Crystal, Method, Remark, Interfacial work of separation [J m-2]
TiAl(101) in contact with Mo2C(111), ML-r²SCAN+rVV10, this method failed a lab check, 3.76
Ru(0001) in contact with rutile-structured SiO2(110), ML-r²SCAN+rVV10, this method failed a lab check, 1.33
TiAl(101) in contact with PbWO4(101), ML-r²SCAN+rVV10, this method failed a lab check, 1.14
CuAu(101) in contact with Y2Si2O7(110), ML-r²SCAN+rVV10, this method failed a lab check, 0.83
Pt(001) in contact with B-ended MoB2(0001), ML-r²SCAN+rVV10, this method failed a lab check, 4.30
Cu(111) on ReO3(110) (rhenium trioxide structure), ML-r²SCAN+rVV10, this method failed a lab check, 0.92
Sn(100) in contact with MgF2(110), ML-r²SCAN+rVV10, this method failed a lab check, 0.37
Sr(111) in contact with Si-ended Mo5Si3(110), ML-r²SCAN+rVV10, this method failed a lab check, 1.92
Au(001) in contact with LaScO3(010), ML-r²SCAN+rVV10, this method failed a lab check, 1.13
Ru(0001) in contact with TaN-ended Ta2N(10−11), ML-r²SCAN+rVV10, this method failed a lab check, 3.71
Ni(111) on VN(001) (rock salt structure), ML-r²SCAN+rVV10, this method failed a lab check, 2.58
Pt(001) in contact with ZnWO4(010), ML-r²SCAN+rVV10, this method failed a lab check, 0.91
Pt(001) in contact with Al-ended Ti2AlC(0001), ML-r²SCAN+rVV10, this method failed a lab check, 5.24
Be(0001) in contact with V-ended V2AlC(0001), ML-r²SCAN+rVV10, this method failed a lab check, 4.73
Ag(111) on MgSiN2(100) (β-NaFeO2 structure), ML-r²SCAN+rVV10, this method failed a lab check, 1.32
Rh(111) on Si-ended W5Si3(110) (W5Si3 structure), ML-r²SCAN+rVV10, this method failed a lab check, 4.51
Ir(001) in contact with Sc2O3(110), ML-r²SCAN+rVV10, this method failed a lab check, 1.77
Mo(110) in contact with Hf-ended HfB2(0001), ML-r²SCAN+rVV10, this method failed a lab check, 5.07
Os(0001) on YVO4(100) (zircon structure), ML-r²SCAN+rVV10, this method failed a lab check, 1.01
Re(0001) on TiB(101) (FeB structure), ML-r²SCAN+rVV10, this method failed a lab check, 4.77
Cu3Au(111) in contact with α-silicon nitride-structured Si3N4(0001), ML-r²SCAN+rVV10, this method failed a lab check, 1.61
Pt(111) on CuAlO2(01−12) (delafossite structure), ML-r²SCAN+rVV10, this method failed a lab check, 1.36
Pb(001) in contact with Ti-ended TiB2(0001), ML-r²SCAN+rVV10, this method failed a lab check, 2.74
Fe(110) on SiC(110) (zinc blende structure), ML-r²SCAN+rVV10, this method failed a lab check, 3.82